ML-r2SCAN+rVV10 gives Sr3SeS2 (No. 164) (300 K) a lattice thermal conductivity κl in the absence of isotopic disorder of 8 W m-1 K-1. ML-r²SCAN gives Cs4BaSr3Sb3AsO12 (R3) (temperature: 300) an isotopically pure average lattice thermal conductivity at room temperature (r2SCAN, BTE) of 0.6 W m-1 K-1. ML-r²SCAN predicts that Sr4K2Si8O21 (No. 2) has an isotopically pure average lattice thermal conductivity at room temperature (r2SCAN, BTE) of 1.3 W m-1 K-1. ML-r2SCAN+U predicts that perovskite RhTbO3 (300 K) has a lattice thermal conductivity κl in the absence of isotopic disorder of 6 W m-1 K-1. ML-r²SCAN gives InSbMoO4F4 (No. 14) an isotopically pure average lattice thermal conductivity at room temperature (r2SCAN, BTE) of 1.6 W m-1 K-1. ML-r²SCAN gives Co2Al14Ta2SrO30 (No. 41) an isotopically pure average lattice thermal conductivity at room temperature (r2SCAN, BTE) of 6 W m-1 K-1. ML-r²SCAN gives TiPtCa2O6 (No. 225) (300 K) a lattice thermal conductivity κl in the absence of isotopic disorder of 7 W m-1 K-1. ML-r²SCAN predicts that InBi3S6 (No. 160) has an isotopically pure average lattice thermal conductivity at room temperature (r2SCAN, BTE) of 1.4 W m-1 K-1. ML-r2SCAN+rVV10 predicts that InSP (No. 31) has an isotopically pure average lattice thermal conductivity at room temperature (r2SCAN, BTE) of 4 W m-1 K-1. ML-r²SCAN gives SrGe2O5 (No. 15) (300 K) a lattice thermal conductivity κl in the absence of isotopic disorder of 5 W m-1 K-1. ML-r²SCAN gives RbVO6Se (No. 2) (300 K) a lattice thermal conductivity κl in the absence of isotopic disorder of 1.1 W m-1 K-1. ML-r2SCAN+rVV10 predicts that BiTeI (P3m1) (at 300 K) has a lattice thermal conductivity κl in the absence of isotopic disorder of 2.0 W m-1 K-1. ML-r2SCAN+rVV10 predicts that SnAsS (No. 2) (300 K) has a lattice thermal conductivity κl in the absence of isotopic disorder of 4 W m-1 K-1. ML-r2SCAN+rVV10 gives ScTlTe2 (No. 166) (300 K) a lattice thermal conductivity κl in the absence of isotopic disorder of 1.3 W m-1 K-1. ML-r²SCAN gives MgFeO2 (No. 166) (300 K) a lattice thermal conductivity κl in the absence of isotopic disorder of 17 W m-1 K-1. ML-r²SCAN predicts that CaP2O6 (Pmna) (at 300 K) has a lattice thermal conductivity κl in the absence of isotopic disorder of 2.3 W m-1 K-1. ML-r2SCAN+rVV10 gives InBiTeS2 (No. 11) (300 K) a lattice thermal conductivity κl in the absence of isotopic disorder of 1.0 W m-1 K-1. ML-r²SCAN predicts that barium aluminate (No. 173) has an isotopically pure average lattice thermal conductivity at room temperature (r2SCAN, BTE) of 1.4 W m-1 K-1. ML-r²SCAN gives SnMgAsSb (No. 9) (temperature: 300) an isotopically pure average lattice thermal conductivity at room temperature (r2SCAN, BTE) of 8 W m-1 K-1. ML-r²SCAN predicts that ScGaN2 (Pmc21) (at 300 K) has a lattice thermal conductivity κl in the absence of isotopic disorder of 45 W m-1 K-1. ML-r2SCAN+rVV10 predicts that Na5Ge2Se5 (No. 2) has an isotopically pure average lattice thermal conductivity at room temperature (r2SCAN, BTE) of 0.7 W m-1 K-1. ML-r2SCAN+U+rVV10 predicts that CoIn2Cs4Cl14 (No. 21) (300 K) has a lattice thermal conductivity κl in the absence of isotopic disorder of 0.5 W m-1 K-1. ML-r²SCAN predicts that Ti3PbO8 (No. 2) (300 K) has a lattice thermal conductivity κl in the absence of isotopic disorder of 3 W m-1 K-1. ML-r2SCAN+rVV10 predicts that Zn2Lu4Se8S (No. 2) (300 K) has a lattice thermal conductivity κl in the absence of isotopic disorder of 2.1 W m-1 K-1. ML-r²SCAN predicts that Na6AtO6 (No. 148) (300 K) has a lattice thermal conductivity κl in the absence of isotopic disorder of 2.0 W m-1 K-1. ML-r²SCAN predicts that Zn3K4Cs2Si3 (No. 2) (temperature: 300) has an isotopically pure average lattice thermal conductivity at room temperature (r2SCAN, BTE) of 0.5 W m-1 K-1. ML-r²SCAN predicts that Ba5Al6O14 (Cmc21) has an isotopically pure average lattice thermal conductivity at room temperature (r2SCAN, BTE) of 2.6 W m-1 K-1. ML-r²SCAN predicts that Ba3Sr2Zn4Cu6O15 (P-1) (at 300 K) has a lattice thermal conductivity κl in the absence of isotopic disorder of 2.3 W m-1 K-1. ML-r2SCAN+rVV10 predicts that Sr5CaTe6Mo3Se9 (No. 64) (300 K) has a lattice thermal conductivity κl in the absence of isotopic disorder of 0.5 W m-1 K-1. ML-r²SCAN predicts that NbK3O4 (No. 107) has an isotopically pure average lattice thermal conductivity at room temperature (r2SCAN, BTE) of 1.2 W m-1 K-1. ML-r2SCAN+rVV10 predicts that Cs3RbCu2Ge2 (C2) (temperature: 300) has an isotopically pure average lattice thermal conductivity at room temperature (r2SCAN, BTE) of 0.3 W m-1 K-1. ML-r²SCAN gives AuSrClF7 (No. 9) (300 K) a lattice thermal conductivity κl in the absence of isotopic disorder of 0.7 W m-1 K-1.